Properties predicted by machine learning (not simulated directly).

We ran ML-r2SCAN+rVV10 on a-Mg$_{0.78}$Pb$_{0.14}$Si$_{0.08}$O$_{1.08}$ (remark: a learned potential made the glass) and found that its E-modulus is 97 GPa.
When ScMnGa$_4$ [Cmcm] is calculated with ML-r²SCAN, the K$_0$ is 80 GPa.
When ordered CdSi$_{0.5}$Ge$_{0.5}$As$_2$ [I$\bar{4}$] is calculated with ML-HSEsol, the ε$_s$ is 13.9.
When the β-Ga$_{1.75}$In$_{0.25}$O$_3$/β-Al$_{0.75}$In$_{0.5}$Ga$_{0.75}$O$_3$ heterojunction, coherently strained to (010)-oriented β-Al$_{0.5}$Ga$_{1.5}$O$_3$ is calculated with an ML model of a dielectric-dependent hybrid + SOC (remark: this method failed a lab check), the hole barrier from β-In$_{0.25}$Ga$_{1.75}$O$_3$ into β-Al$_{0.75}$In$_{0.5}$Ga$_{0.75}$O$_3$ is -0.09 eV.
We ran ML-r2SCAN+rVV10 on Nd$_6$H$_{12}$BNO$_6$ [C222$_1$] and found that its formation enthalpy is -1.74 eV atom⁻¹.
When a-As$_{0.03}$Sb$_{0.46}$Se$_{0.51}$ is calculated with ML-r2SCAN+rVV10 (remark: a learned potential made the glass), the E-modulus is 20.7 GPa.
We ran ML-r²SCAN on a-Ca$_{0.81}$Sr$_{0.19}$O (remark: a learned potential made the glass) and found that its total dielectric constant (electronic + ionic) is 13.7.
When CaAl$_2$O$_4$ [R$\bar{3}$m] is calculated with ML-HSE, the predicted energy gap is 4.54 eV.
We ran ML-r²SCAN on Ta5V3O12 [P1] and found that its Tr(κ$_L$)/3 of the isotopically pure material at 300 K (BTE, r2SCAN functional) is 10.6 W m-1 K-1.
When Mn$_2$PtGe [I4/mcm] is calculated with ML-HSE, the predicted energy gap is 0.00 eV.
When the interchange of one Ag atom and one Hg atom in Ag₂HgSnTe₄ [I4̄2m] (charge: 0) is calculated with ML-r2SCAN+rVV10, the site-exchange energy for two neighboring atoms is 0.07 eV.
When Ti$_3$WSi$_4$As$_4$ [P4mm] is calculated with ML-r²SCAN, the modulus of rigidity (G) is 107 GPa.
When the Ga$_{0.1875}$In$_{0.8125}$As/In$_{0.25}$Al$_{0.6875}$Ga$_{0.0625}$As$_{0.875}$P$_{0.125}$ heterojunction, coherently strained to (001)-oriented InP is calculated with ML-HSE06 + SOC (remark: this method failed a lab check), the electron barrier from In$_{0.8125}$Ga$_{0.1875}$As into In$_{0.25}$Al$_{0.6875}$Ga$_{0.0625}$As$_{0.875}$P$_{0.125}$ is 0.92 eV.
When Ca$_2$SnS$_4$ [C2/m] is calculated with ML-r²SCAN, the optical dielectric constant calculated with r2SCAN is 5.75.
We ran ML-r2SCAN+rVV10 with HSE06 band edges on a VB$_2$(10$\bar{1}$1) contact to Tb$_2$O$_2$Te(103) (remark: this method failed a lab check; 4f levels left out) and found that its electron Schottky barrier is 0.68 eV.
We ran ML-r²SCAN on amorphous Ni58Mg27Si15 oxide (remark: a learned potential made the glass) and found that its total dielectric constant (electronic + ionic) is 10.1.
When P63mc AlN(0001)A on C2/c BiO2(001) is calculated with ML-r2SCAN+rVV10 (remark: this method failed a lab check), the work of separation is 3.50 J/m^2.
We ran ML-r2SCAN+rVV10 on a neutral Ag monovacancy in AgCd$_2$InS$_4$ [Cmmm] (Ag-rich) and found that its defect formation energy is 0.53 eV.
We ran ML-r2SCAN+rVV10 on SiVN$_3$ [Pmn2$_1$] and found that its predicted energy gap is 0.56 eV.
When TlNaBi$_2$SnSe$_3$S$_2$ [P1] is calculated with ML-r2SCAN+rVV10, the formation enthalpy is -0.60 eV atom⁻¹.
When a-Si$_{0.56}$P$_{0.24}$Li$_{0.2}$O$_{1.82}$ is calculated with ML-r2SCAN+rVV10 (remark: a learned potential made the glass), the E-modulus is 58 GPa.
When a (10$\bar{1}$0) slab of La$_9$Ga$_3$O$_2$ [P$\bar{3}$m1] is calculated with ML-r²SCAN, the WF is 2.79 eV.
We ran ML-r²SCAN on CeMg$_3$Cu$_4$Rh [F$\bar{4}$3m] and found that its K$_0$ is 89 GPa.
We ran ML-r²SCAN on crystalline TiW on an amorphous Al$_2$O$_3$ substrate (remark: a learned potential made the glass) and found that its unrelaxed W$_{ad}$ is 3.61 J/m^2.